Machine-learning estimates, not calculations

ML-r²SCAN+rVV10 run on Fe(110) bonded to MoN(0001) (remark: this method has passed no lab check, and failed one on pairs that react) finished: W_sep = 4.05 J m-2
ML-r²SCAN+rVV10 run on tetragonal AgGaS2(101)/orthorhombic SrZrO3(001) finished: W_sep = 1.2 J m-2
ML-r²SCAN+rVV10 run on hexagonal Ti3Se4(10-10)/cubic Al(111) finished: W_sep = 1.29 J m-2
ML-r²SCAN+rVV10 run on P4/mmm NbRu(111) on C2/m Ni3Sn4(20-1) finished: W_sep = 3.59 J m-2
ML-r²SCAN+rVV10 run on hexagonal HfB2(11-20)/hexagonal Tm(10-10) finished: W_sep = 4.5 J m-2
ML-r²SCAN+rVV10 run on Fm-3m Ca(111) on P4/mmm PdHg(111) finished: W_sep = 2.56 J m-2
ML-r²SCAN+rVV10 run on Pca21 ZrO2(100) on P-421m AgYTe2(001) finished: W_sep = 0.74 J m-2
ML-r²SCAN+rVV10 run on I4/mcm CoSn2(101) on Fm-3m Rh(111) finished: W_sep = 3.19 J m-2